Output of a DFT surrogate for materials that may not exist:

With ML-r2SCAN meta-GGA, we obtain for YNiGe3 (Pnma) an interband contribution to ε$_2$ at 0.75 eV of 40.5.
With ML-r2SCAN meta-GGA, we obtain for Al4Cr2Ga4SiSbS10 (P4/mmm) an interband contribution to ε$_2$ at 0.75 eV of 5.3.
With ML-r²SCAN+rVV10, we obtain for NbPd$_2$Se$_3$ (P2$_1$/m, No. 11) an interband contribution to ε$_2$ at 0.75 eV of 14.6.
Calculations on Pd$_3$Si$_2$Se$_2$ (R-3m, No. 166) with ML-r2SCAN meta-GGA yield an interband contribution to ε$_2$ at 0.75 eV of 31.3.
Calculations on Nb$_9$Ni$_4$Ag (I4/mcm, No. 140) with ML-r2SCAN meta-GGA yield an interband contribution to ε$_2$ at 0.75 eV of 86.
Calculations on MgHf2Zn3 (P4/mmm) with ML-r2SCAN meta-GGA yield an interband contribution to ε$_2$ at 0.75 eV of 41.4.
Calculations on Pt$_5$InGe (P4/mmm, No. 123) with ML-r2SCAN meta-GGA yield an interband contribution to ε$_2$ at 0.75 eV of 29.0.
With ML-r2SCAN meta-GGA, we obtain for PtBi (Cmcm) an interband contribution to ε$_2$ at 0.75 eV of 47.8.